Estimated by a model fitted to DFT

| formula | theory | remark | interfacial work of separation [J/m^2] |
|---|---|---|---|
| ScGe(111) on a HfB₁₂(100) substrate | ML-estimated r2SCAN+rVV10 | - | 2.8 |
| R-3m RbLuSe2(10-14) on P-3m1 MgBr2(0001) | ML-estimated r2SCAN+rVV10 | - | 0.2 |
| Tl(0001)/C40-type NbSi₂(0001) interface | ML-estimated r2SCAN+rVV10 | this method has passed no lab check, and failed one on pairs that react | 1.5 |
| Ru(10-10) on a TmIn₃(111) substrate | ML-estimated r2SCAN+rVV10 | - | 3.6 |